A fitted model's guesses for materials that may not exist.

With ML-DFT-r2SCAN, we obtain for the (40-41) facet of Y4ZnN2S in P-6m2 an E_surf of 1.1 J/m2.
Calculations on the (001) surface of Np(P2S6)2 in I41/a with ML-r2SCAN+rVV10 yield an E_surf of 0.2 J/m2.
Calculations on the (211) surface of MnSe2S4 in I-4 with ML-DFT-r2SCAN yield an E_surf of 0.2 J/m2.
With ML-r2SCAN+rVV10, we obtain for the (11-22) facet of Co2BiAs in P-6m2 an E_surf of 1.0 J/m2.
With ML-r2SCAN+U, we obtain for the (100) facet of CsCrV2O7 in P2/c an E_surf of 0.3 J/m2.
Calculations on the (001) surface of Ca5Sc6V4O24 in C2 with ML-DFT-r2SCAN yield an E_surf of 0.9 J/m2.
Calculations on the (11-21) facet of Ca2CuIn3 in P6/mmm with ML-DFT-r2SCAN yield an E_surf of 0.8 J/m2.
With ML-DFT-r2SCAN, we obtain for the (10-11) facet of Nb5MoB12 in R-3m an E_surf of 2.7 J/m2.
With ML-r2SCAN+rVV10, we obtain for the (110) facet of BaPdZn in P1 an E_surf of 0.7 J/m2.
Calculations on the (0001) surface of Tl2SrSe2 in R-3m with ML-r2SCAN+rVV10 yield an E_surf of 0.2 J/m2.
Calculations on the (010) surface of TaAsTe in Immm with ML-r2SCAN+rVV10 yield an E_surf of 0.5 J/m2.
With ML-r2SCAN+rVV10, we obtain for the (103) facet of ZnScInTe3 in P21/m an E_surf of 0.4 J/m2.